Surrogate-model predictions

formula; space group; case; method; remark; result
MgO; Fm-3m; F_O substitutional defect and the Be_i defect on neighbouring sites; ML-estimated HSE06; shallow levels aren't counted; distance of the +3/+1 level below the conduction band 1.97 eV
α-quartz SiO2; -; interstitial H atom and the Cr interstitial side by side; estimated HSE06; shallow levels aren't counted; +1/0 thermodynamic level below the CBM 3.14 eV
alpha-Al2O3; R-3c; single F atom replacing O and Ni on the Al sublattice on neighbouring sites; ML-predicted HSE06; shallow levels aren't counted; energy of the 0/-1 transition below the conduction band bottom 2.08 eV
silicon; -; Al on Si's site next to Zn on Si's site; estimated HSE06; shallow levels aren't counted; ε(0/-1) measured down from the conduction band edge 0.86 eV